Calculated results with some random noise added

crystal; space group; system; functional; remark; result
zinc-blende GaP; -; Te on P's site next to a vacancy of Ga; approximate HSE06; -; energy of the 0/-1 transition above the valence band top 0.79 eV
bixbyite In2O3; -; Ti on In's site next to interstitial O; approximate HSE06; -; transition level for +1/-1 relative to the VBM 1.68 eV
quartz-type GeO2; -; nearest-neighbor pair of the germanium vacancy and hafnium in place of one germanium atom; approximate HSE06; the host may rearrange around Hf_Ge–v_Ge(+1); +1/0 level relative to the VBM 0.71 eV
2H-WSe2; -; N on the Se site paired with substitutional O on the Se sublattice; approximate HSE06; -; 0/-1 level, VBM-referenced 0.45 eV
bixbyite Y2O3; -; Hf substituting for Y with substitutional Ge on the Y site as its nearest neighbour; approximate HSE06; -; ε(0/-1) referenced to the valence band edge 4.27 eV
α-Al2O3; -; vacancy left by a missing Al atom directly beside Y at a site normally held by Al; approximate HSE06; Y_Al–v_Al can rearrange into a lower defect; -1/-3 ionization level above the VBM 1.85 eV
rutile SnO2; P42/mnm; F at a site normally held by O paired with one Sb atom in place of a host Sn atom at nearest-neighbour distance; approximate HSE06; at or just beyond a band edge in HSE06; +2/0 level, VBM-referenced 3.48 eV
monoclinic HfO2; -; 1NN complex of one N atom in place of a host O atom with substitutional Sr on the Hf site; approximate HSE06; -; transition level above valence band (-1/-3) 2.58 eV